{"formula": "Bi2Sc2La8Te9Se", "sg": "#99", "xc": "ML-r2SCAN meta-GGA", "B_0 [GPa]": 55}
{"formula": "cubic tantalum nitride (100) on cubic lithium telluride (111)", "xc": "ML-r2SCAN+rVV10 with HSE06 band edges", "remark": "this method failed a lab check", "E_c − E_F at the interface [eV]": 0.86}